Sr2Fe3Si6Au4 (space group P-3m1, No. 164) by ML-DFT-r2SCAN → highest phonon frequency 398 cm-1
KBiGe2Se6 (space group P2_1, No. 4) by ML-r2SCAN+rVV10 shifted to the HSE06 gap → onset of direct absorption at 1 per μm 2.4 eV
La2Rh5CaB2 (space group P4/mbm) by ML-DFT-r2SCAN → cohesive energy 5.6 eV/atom
Ba5Bi3 (space group P63/mcm) by ML-r2SCAN+rVV10 → vibrational free energy (600 K) -298 meV/atom
C10H18Sr4O2 (space group P2_12_12, No. 18) by ML-r2SCAN+rVV10 shifted to the HSE06 gap → refractive index at 589 nm (along c) 1.7
B2W2Se7 (space group P2_1/c, No. 14) by ML-r2SCAN+U+rVV10 → estimated least direct gap 1.5 eV
CoTeS (space group P3m1, No. 156) by ML-r2SCAN+rVV10 → reflectance (650 nm) 50 %
RuIrF6 (space group R-3) by ML-r2SCAN shifted to the HSE06 gap → onset of direct absorption at 10 per μm 2.6 eV